formula; symmetry; method; result
tetragonal MgTiSiIr2; I-4m2; ML-DFT-r2SCAN; ωp 3.34 eV
Ru4Ir3; I4/mmm; ML-DFT-r2SCAN; ωp 8.26 eV
monoclinic GaIr23Pt2W3; C2/m; ML-DFT-r2SCAN; ωp 4.11 eV
monoclinic Fe25Nb9; Cm; ML-DFT-r2SCAN; ωp 2.33 eV
tetragonal Co3Te3Ru5Se7; P-4m2; ML-r²SCAN+rVV10; ωp 1.35 eV
monoclinic La6InBi2Te3; C2/m; ML-DFT-r2SCAN; intraband plasma energy at the r2SCAN level 2.37 eV
Ga5Sb4; I4/m; ML-DFT-r2SCAN; ωp 5.07 eV
tetragonal Ti8CoAg3; P4/mmm; ML-DFT-r2SCAN; ωp 3.17 eV
orthorhombic Pd6AlSi; Cmmm; ML-DFT-r2SCAN; ωp 4.48 eV
trigonal Tb12Sc8Ge3Os3N12; P31m; ML-DFT-r2SCAN; ωp 1.81 eV
Rh6BeAl5; P-3m1; ML-r²SCAN, from the Fermi surface; average plasma frequency ωp 4.74 eV
hexagonal HfAl8Ge4; P6_3/m; ML-DFT-r2SCAN; ωp 4.78 eV
HfCu4Al; F-43m; ML-DFT-r2SCAN; ωp 4.07 eV
tetragonal Ba3Cu2Sn9; I4/m; ML-DFT-r2SCAN; ωp 3.28 eV
orthorhombic Ti5C4N; Cmcm; ML-r²SCAN, from the Fermi surface; average plasma frequency ωp 4.06 eV
V3PtNi12; Im-3m; ML-r²SCAN, from the Fermi surface; average plasma frequency ωp 2.60 eV
triclinic Ni2Pt2Cu5; P-1; ML-DFT-r2SCAN; ωp 4.33 eV
La8Y4In6Pt3; R-3m; ML-DFT-r2SCAN; ωp 1.73 eV
rhombohedral La3Ni2Cr7; R-3m; ML-DFT-r2SCAN; ωp 1.84 eV
tetragonal W2NiCu; I-4m2; ML-DFT-r2SCAN; ωp 4.86 eV
monoclinic Y2Zn3Al; Cm; ML-DFT-r2SCAN; ωp 3.67 eV
tetragonal Ca7Ni4Nb13; P4/m; ML-DFT-r2SCAN; ωp 2.14 eV
Ti6PdSn2; P-62m; ML-DFT-r2SCAN; ωp 2.21 eV
Ag2YSeS2; Cmc21; ML-r²SCAN+rVV10; ωp 2.00 eV